Rough figures, taken from calculations and perturbed at random.

Entry for cubic platinum diphosphide (110) on cubic boron phosphide (110): approximate r2SCAN+rVV10 with HSE06 band edges Ev(PtP2) - Ev(BP) = 0.3 eV.
At the approximate r2SCAN+rVV10 with HSE06 band edges level, the Ev(ScAlO3) - Ev(GaAs) for orthorhombic scandium aluminate (100) on cubic gallium arsenide (110) is about -3.5 eV.
The approximate r2SCAN+rVV10 with HSE06 band edges Ev(BaTiO3) - Ev(Mg2GeO4) for orthorhombic barium titanate (010) on spinel magnesium orthogermanate (110) is 0.1 eV.
Note on cubic strontium oxide (100) on tetragonal barium titanate (100): Ev(SrO) - Ev(BaTiO3) with approximate r2SCAN+rVV10 with HSE06 band edges is about -0.13 eV.
The Ev(AlGaN2) - Ev(Sm2O2S) that approximate r2SCAN+rVV10 with HSE06 band edges assigns to Pmc21 AlGaN2(100) [wurtzite (11-20)] on P-3m1 Sm2O2S(01-11) (remark: 4f levels left out) is -0.58 eV.
Here the Ev(LaN) - Ev(BeO) for Fm-3m LaN(100) on P63mc BeO(10-10) is given by approximate r2SCAN+rVV10 with HSE06 band edges as 3.73 eV.
Applied to orthorhombic La2TiO5(010) on orthorhombic silicon diselenide (110), approximate r2SCAN+rVV10 with HSE06 band edges gives the Ev(La2TiO5) - Ev(SiSe2) as about -0.40 eV.
Checked the approximate r2SCAN+rVV10 with HSE06 band edges Ev(GeTe) - Ev(Bi2Ti4O11) for R3m GeTe(11-20) on C2/c Bi2Ti4O11(201) and got 3.72 eV.
For the Ev(BaCu2Se2) - Ev(Ba3P14) of orthorhombic BaCu2Se2(001) on monoclinic Ba3P14(10-1), approximate r2SCAN+rVV10 with HSE06 band edges yields 0.01 eV.
